Estimates only: a machine-learned model predicted what each named method would give, and no value below is a calculation or measurement. Some random noise has been added.

At the surrogate r2SCAN level, the segregation energy for an interface between CaAl2 and Si(111) containing substitutional As on the Si site (remark: an idealized interface) is -1.1 eV.
This section concerns Bi substituting for Si at the buried interface of Rh-covered Si(001) (remark: an idealized interface), whose dopant segregation energy in surrogate r2SCAN is -1.0 eV.
With the surrogate r2SCAN functional, the interfacial segregation energy (energy at the preferred interface site, taking the semiconductor interior as zero) for one Mn atom in an interstitial position located at the Si(110)/PtGe2 (CaCl2 type) boundary (remark: an idealized interface) works out to -1.6 eV.
In the surrogate r2SCAN description of interstitial Ti at the junction of BaGe6 and Si(110) (remark: an idealized interface), the bulk-to-interface transfer energy (dopant energy at the best interface site minus that in the semiconductor) is -1.2 eV.
For reference, the surrogate r2SCAN best-site segregation energy for Se occupying one Ge site at the plane of contact between Sn and Ge(001) (remark: an idealized interface) is -1.2 eV.
The surrogate r2SCAN prediction for the solute segregation energy (energy with the dopant at its preferred interface site less that with it in the semiconductor) of one Co atom in an interstitial position where LaSi2 (ThSi2 type) meets SiGe(110) (remark: an idealized interface) is about -2.3 eV.
